Surrogate-model predictions

baddeleyite-type HfO2, barium-for-hafnium substitution next to a tellurium-for-oxygen substitution
functional: ML-estimated hybrid DFT (HSE06)
binding energy (positive if they attract) (Ba_Hf(0) + Te_O(+4) → Ba_Hf–Te_O(+4)): 3.94 eV